Estimated by a model fitted to DFT

ML-hybrid DFT (HSE06) run on bixbyite Sc₂O₃, palladium diffusing interstitially, q = +2 finished: migration barrier = 1.87 eV
surrogate hybrid DFT (HSE06) run on β-Ga2O3 (space group C2/m), Ca on Ga's site next to Si on Ga's site (remark: shallow levels aren't counted) finished: (+1/0) defect level above the top of the valence band = 0.53 eV
ML-estimated hybrid DFT (HSE06) run on 3C-SiC, complex of a chlorine atom occupying a silicon lattice site and manganese at an interstitial site (Cl_Si–Mnᵢ) finished: association energy for (Cl_Si-Mnᵢ)[+3] formed from Cl_Si[+2] + Mnᵢ[+1] (energy released on pairing) = 0.15 eV
surrogate DFT (r2SCAN) run on rhombohedral LaAlO₃, iodine diffusing interstitially, q = +1 finished: migration barrier = 1.34 eV
ML-estimated hybrid DFT (HSE06) run on HfSiO4 (space group I41/amd), Lu on Hf's site next to Y on Si's site finished: association energy for (Lu_Hf-Y_Si)[+1] formed from Lu_Hf[0] + Y_Si[+1] (energy released on pairing) = 0.77 eV
estimated hybrid DFT (HSE06) run on theta-Al₂O₃, complex of an arsenic atom occupying an oxygen lattice site and a tellurium atom occupying an oxygen lattice site (AsO–TeO) (remark: shallow levels aren't counted) finished: (+5/+4) defect level above the top of the valence band = 0.15 eV
ML-hybrid DFT (HSE06) run on wurtzite GaN (space group P6₃mc, hexagonal), complex of an indium atom occupying a gallium lattice site and a nitrogen-site vacancy (InGa–VN) finished: association energy for (In_Ga-V_N)[-1] formed from In_Ga[0] + V_N[-1] (energy released on pairing) = 0.75 eV
ML-hybrid DFT (HSE06) run on HfO2 (space group Pca21), Cu on Hf's site next to N on O's site finished: association energy for (Cu_Hf-N_O)[-2] formed from Cu_Hf[-2] + N_O[0] (energy released on pairing) = 0.96 eV
ML-hybrid DFT (HSE06) run on monoclinic ZrO₂, complex of a boron atom occupying a zirconium lattice site and a gallium atom occupying a zirconium lattice site (BZr–GaZr) (remark: shallow levels aren't counted) finished: (-2/-4) defect level above the top of the valence band = 5.2 eV
ML-estimated hybrid DFT (HSE06) run on zinc-blende GaAs (space group F-43m, cubic), complex of a silicon atom occupying a gallium lattice site and iron at an interstitial site (Si_Ga–Feᵢ) finished: association energy for Fermi energy at the valence band edge (energy released on pairing) = -0.33 eV
ML-predicted hybrid DFT (HSE06) run on cassiterite (SnO₂), complex of a silicon atom occupying a tin lattice site and interstitial tin (Si_Sn–Snᵢ) finished: association energy for Fermi energy at mid-gap (energy released on pairing) = 1.7 eV
ML-hybrid DFT (HSE06) run on zinc-blende GaP, gold diffusing interstitially, q = +1 finished: migration barrier = 0.51 eV
ML-estimated hybrid DFT (HSE06) run on h-BN, complex of a tin atom occupying a boron lattice site and carbon at an interstitial site (Sn_B–Cᵢ) finished: association energy for neutral pair from neutral constituents (energy released on pairing) = 2.08 eV
ML-hybrid DFT (HSE06) run on α-quartz GeO₂, complex of iron at an interstitial site and lithium at an interstitial site (Feᵢ–Liᵢ) finished: association energy for neutral pair from neutral constituents (energy released on pairing) = 0.87 eV
estimated hybrid DFT (HSE06) run on diamond-cubic Si, manganese diffusing interstitially, q = -1 finished: migration barrier = 0.63 eV
ML-predicted hybrid DFT (HSE06) run on zinc-blende ZnS, nickel diffusing interstitially, q = +2 finished: migration barrier = 0.76 eV
ML-predicted hybrid DFT (HSE06) run on rutile (TiO₂), complex of a silver atom occupying a titanium lattice site and a nitrogen atom occupying an oxygen lattice site (AgTi–NO) (remark: shallow levels aren't counted) finished: (+4/+2) defect level above the top of the valence band = 1.06 eV
ML-predicted hybrid DFT (HSE06) run on wurtzite AlN (space group P63mc), Mg on Al's site next to interstitial vanadium (V, which isn't a vacancy) finished: association energy for (Mg_Al-vanadiumᵢ)[0] formed from Mg_Al[-1] + vanadiumᵢ[+1] (energy released on pairing) = 0.89 eV
ML-predicted hybrid DFT (HSE06) run on tetragonal SrTiO₃ (space group I4/mcm, tetragonal), complex of an aluminum atom occupying a titanium lattice site and a manganese atom occupying a titanium lattice site (AlTi–MnTi) (remark: shallow levels aren't counted) finished: (0/-1) defect level below the bottom of the conduction band = 2.55 eV
ML-hybrid DFT (HSE06) run on bixbyite In2O3 (space group Ia-3), C on O's site next to Ca on In's site finished: association energy for (C_O-Ca_In)[+1] formed from C_O[+2] + Ca_In[-1] (energy released on pairing) = 1.18 eV
estimated hybrid DFT (HSE06) run on zinc-blende InP (space group F-43m), Be on In's site next to Ga on P's site (remark: shallow levels aren't counted) finished: (+1/0) defect level above the top of the valence band = 0.46 eV
surrogate DFT (r2SCAN) run on tetragonal SnO, tungsten diffusing interstitially, q = +2 finished: migration barrier = 1.06 eV
ML-hybrid DFT (HSE06) run on zinc-blende AlAs, lanthanum–vacancy pair moving on the aluminum sublattice, q = -3 finished: migration barrier = 2.48 eV
surrogate hybrid DFT (HSE06) run on CuAu-type In₀.₅Ga₀.₅As, complex of a tantalum atom occupying a gallium lattice site and an arsenic-site vacancy (TaGa–VAs), an ordered alloy (remark: shallow levels aren't counted) finished: (+2/+1) defect level above the top of the valence band = 0.16 eV
estimated hybrid DFT (HSE06) run on ceria (CeO₂) (space group Fm-3m, cubic), complex of a calcium atom occupying a cerium lattice site and a nitrogen atom occupying an oxygen lattice site (CaCe–NO) finished: association energy for (Ca_Ce-N_O)[0] formed from Ca_Ce[-2] + N_O[+2] (energy released on pairing) = 1.11 eV
surrogate hybrid DFT (HSE06) run on hexagonal La₂O₃, complex of a lithium atom occupying a lanthanum lattice site and vanadium at an interstitial site finished: association energy for neutral pair from neutral constituents (energy released on pairing) = 6.45 eV
ML-predicted hybrid DFT (HSE06) run on 2H-WSe2 (space group P63/mmc), Cd on W's site next to Mg on W's site finished: association energy for (Cd_W-Mg_W)[-1] formed from Cd_W[0] + Mg_W[-1] (energy released on pairing) = 1.02 eV
ML-hybrid DFT (HSE06) run on α-quartz SiO₂ (space group P3₂21, trigonal), complex of a beryllium atom occupying a silicon lattice site and a carbon atom occupying a silicon lattice site (BeSi–CSi) finished: association energy for (Be_Si-C_Si)[0] formed from Be_Si[0] + C_Si[0] (energy released on pairing) = 1.17 eV
surrogate DFT (r2SCAN) run on CaF2 (space group Fm-3m), Br migration by the interstitial mechanism, fluorite-type, charge -1 finished: migration barrier = 0.87 eV
ML-predicted hybrid DFT (HSE06) run on diamond-cubic Ge, complex of indium at a substitutional site and chlorine at an interstitial site (In_Ge–Clᵢ) finished: association energy for (In_Ge-Clᵢ)[0] formed from In_Ge[-1] + Clᵢ[+1] (energy released on pairing) = 0.59 eV
ML-predicted DFT (r2SCAN) run on wurtzite ZnO, iodine–vacancy pair moving on the oxygen sublattice, q = +1 finished: migration barrier = 2.78 eV
surrogate hybrid DFT (HSE06) run on β-Si₃N₄ (space group P6₃/m, hexagonal), complex of a calcium atom occupying a silicon lattice site and a selenium atom occupying a nitrogen lattice site (CaSi–SeN) finished: association energy for neutral pair from neutral constituents (energy released on pairing) = 5.02 eV